Surrogate-model predictions

{"compound": "m-ZrO2", "system": "arsenic–iron defect pair (As_O–Fe_i)", "method": "ML-predicted HSE06 hybrid DFT", "E_b ((As_O-Fe_i)′′ formed from As_O′ + Fe_i′, > 0 is attractive) [eV]": 0.44}
{"compound": "cubic Y2O3", "space_group": "Ia-3", "system": "Ti on Y's site next to Zr on Y's site", "method": "ML-predicted HSE06 hybrid DFT", "E_b (n-type limit, E_F = E_c, > 0 is attractive) [eV]": 0.07}
{"compound": "h-BN", "system": "carbon–tantalum defect pair (C_B–Ta_B)", "method": "ML-predicted HSE06 hybrid DFT", "E_b (n-type limit, E_F = E_c, > 0 is attractive) [eV]": 1.15}
{"compound": "rutile GeO2", "system": "arsenic–lithium defect pair (As_Ge–Li_i)", "method": "estimated HSE06 hybrid DFT", "E_b ((As_Ge-Li_i)•• formed from As_Ge• + Li_i•, > 0 is attractive) [eV]": -0.31}
{"compound": "cubic Sc2O3", "system": "cobalt–copper defect pair (Co_i–Cu_i)", "method": "ML-predicted HSE06 hybrid DFT", "E_b ((Co_i-Cu_i)•••• formed from Co_i•• + Cu_i••, > 0 is attractive) [eV]": -0.78}
{"compound": "wurtzite AlN", "space_group": "P63mc, hexagonal", "system": "phosphorus–lithium defect pair (P_Al–Li_i)", "method": "ML-estimated HSE06 hybrid DFT", "E_b ((P_Al-Li_i)••• formed from P_Al•• + Li_i•, > 0 is attractive) [eV]": -1.03}
{"compound": "zincblende SiGe", "system": "bromine–scandium defect pair (Br_Ge–Sc_Si), long-range-ordered alloy", "method": "surrogate HSE06 hybrid DFT", "E_b ((Br_Ge-Sc_Si)•• formed from Br_Ge••• + Sc_Si′, > 0 is attractive) [eV]": 1.64}
{"compound": "InGaZnO4", "space_group": "P2/m, monoclinic", "system": "rhenium–fluorine defect pair (Re_In–F_i), long-range-ordered alloy", "method": "ML-HSE06 hybrid DFT", "E_b (p-type limit, E_F = E_v, > 0 is attractive) [eV]": 0.08}
{"compound": "rutile SnO2", "space_group": "P42/mnm", "system": "F on O's site next to Si on Sn's site", "method": "surrogate HSE06 hybrid DFT", "E_b ((F_O-Si_Sn)• formed from F_O• + Si_Sn×, > 0 is attractive) [eV]": 0.43}
{"compound": "Ge-I", "system": "beryllium–iron defect pair (Be_Ge–Fe_i)", "method": "ML-HSE06 hybrid DFT", "E_b (p-type limit, E_F = E_v, > 0 is attractive) [eV]": 0.89}
{"compound": "monoclinic HfO2", "space_group": "P21/c, monoclinic", "system": "silver–rhenium defect pair (Ag_Hf–Re_Hf)", "method": "surrogate HSE06 hybrid DFT", "E_b ((Ag_Hf-Re_Hf)′′′′ formed from Ag_Hf′′′ + Re_Hf′, > 0 is attractive) [eV]": -0.38}
{"compound": "C", "space_group": "Fd-3m", "system": "Re on C's site next to interstitial H", "method": "surrogate HSE06 hybrid DFT", "E_b (neutral pair from neutral constituents, > 0 is attractive) [eV]": 3.25}
{"compound": "cubic BAs", "space_group": "F-43m", "system": "O on As's site next to interstitial Cl", "method": "estimated HSE06 hybrid DFT", "E_b ((O_As-Cl_i)× formed from O_As× + Cl_i×, > 0 is attractive) [eV]": 2.24}
{"compound": "c-In2O3", "system": "iron–sodium defect pair (Fe_In–Na_i)", "method": "ML-predicted HSE06 hybrid DFT", "E_b (n-type limit, E_F = E_c, > 0 is attractive) [eV]": 0.66}
{"compound": "diamond cubic Si", "space_group": "Fd-3m", "system": "interstitial Mn next to interstitial vanadium (V, which isn't a vacancy)", "method": "estimated HSE06 hybrid DFT", "E_b ((Mn_i-vanadium_i)•• formed from Mn_i• + vanadium_i•, > 0 is attractive) [eV]": 0.64}
{"compound": "low quartz (SiO2)", "system": "tin–vacancy defect pair (Sn_Si–V_Si)", "method": "estimated HSE06 hybrid DFT", "E_b (n-type limit, E_F = E_c, > 0 is attractive) [eV]": -0.25}
{"compound": "β-Si3N4", "system": "beryllium–phosphorus defect pair (Be_Si–P_Si)", "method": "estimated HSE06 hybrid DFT", "E_b (n-type limit, E_F = E_c, > 0 is attractive) [eV]": -2.07}
{"compound": "wurtzite GaN", "space_group": "P63mc, hexagonal", "system": "niobium–hydrogen defect pair (Nb_Ga–H_i)", "method": "surrogate HSE06 hybrid DFT", "E_b (neutral pair from neutral constituents, > 0 is attractive) [eV]": 1.69}
{"compound": "4H-SiC", "space_group": "P63mc, hexagonal", "system": "fluorine–sulfur defect pair (F_C–S_C)", "method": "ML-HSE06 hybrid DFT", "E_b (neutral pair from neutral constituents, > 0 is attractive) [eV]": 1.71}
{"compound": "wurtzite BeO", "space_group": "P63mc, hexagonal", "system": "boron–copper defect pair (B_Be–Cu_i)", "method": "estimated HSE06 hybrid DFT", "E_b ((B_Be-Cu_i)′′ formed from B_Be′ + Cu_i′, > 0 is attractive) [eV]": 2.9}
{"compound": "B4 ZnO", "system": "gallium–antimony defect pair (Ga_Zn–Sb_Zn)", "method": "ML-predicted HSE06 hybrid DFT", "E_b ((Ga_Zn-Sb_Zn)••• formed from Ga_Zn• + Sb_Zn••, > 0 is attractive) [eV]": -0.86}
{"compound": "alpha-Al2O3", "space_group": "R-3c", "system": "Nb on Al's site next to O on Al's site", "method": "surrogate HSE06 hybrid DFT", "E_b ((Nb_Al-O_Al)• formed from Nb_Al• + O_Al×, > 0 is attractive) [eV]": 2.07}
{"compound": "hexagonal La2O3", "space_group": "P-3m1", "system": "C on La's site next to C on O's site", "method": "ML-predicted HSE06 hybrid DFT", "E_b ((C_La-C_O)′′′ formed from C_La′ + C_O′′, > 0 is attractive) [eV]": 2.73}
{"compound": "zircon (ZrSiO4)", "system": "germanium–nitrogen defect pair (Ge_Zr–N_i)", "method": "ML-HSE06 hybrid DFT", "E_b ((Ge_Zr-N_i)′ formed from Ge_Zr× + N_i′, > 0 is attractive) [eV]": 0.78}
{"compound": "2H-WSe2", "space_group": "P63/mmc", "system": "Ti on W's site next to interstitial H", "method": "surrogate HSE06 hybrid DFT", "E_b ((Ti_W-H_i)′ formed from Ti_W′′ + H_i•, > 0 is attractive) [eV]": 1.05}
{"compound": "zinc-blende GaAs", "space_group": "F-43m", "system": "Sc on Ga's site next to Si on As's site", "method": "surrogate HSE06 hybrid DFT", "E_b ((Sc_Ga-Si_As)′ formed from Sc_Ga× + Si_As′, > 0 is attractive) [eV]": -0.11}
{"compound": "rhombohedral LaAlO3", "space_group": "R-3c, rhombohedral", "system": "manganese–tin defect pair (Mn_La–Sn_La)", "method": "surrogate HSE06 hybrid DFT", "E_b ((Mn_La-Sn_La)′′′ formed from Mn_La′′ + Sn_La′, > 0 is attractive) [eV]": 0.19}
{"compound": "β-Ga2O3", "system": "iron–hafnium defect pair (Fe_Ga–Hf_Ga)", "method": "ML-HSE06 hybrid DFT", "E_b (neutral pair from neutral constituents, > 0 is attractive) [eV]": 1}
{"compound": "ZB InP", "system": "phosphorus–manganese defect pair (P_In–Mn_i)", "method": "ML-predicted HSE06 hybrid DFT", "E_b ((P_In-Mn_i)• formed from P_In• + Mn_i×, > 0 is attractive) [eV]": 1.16}
{"compound": "rocksalt MgO", "system": "lithium–phosphorus defect pair (Li_Mg–P_Mg)", "method": "ML-HSE06 hybrid DFT", "E_b (n-type limit, E_F = E_c, > 0 is attractive) [eV]": -0.22}
{"compound": "2H-WS2", "space_group": "P63/mmc", "system": "Ni on W's site next to Se on S's site", "method": "surrogate HSE06 hybrid DFT", "E_b ((Ni_W-Se_S)′′ formed from Ni_W′′ + Se_S×, > 0 is attractive) [eV]": 0.02}
{"compound": "HfZrO4", "space_group": "Pc, monoclinic", "system": "lanthanum–tungsten defect pair (La_Hf–W_Zr), long-range-ordered alloy", "method": "ML-HSE06 hybrid DFT", "E_b ((La_Hf-W_Zr)• formed from La_Hf′ + W_Zr••, > 0 is attractive) [eV]": 0.6}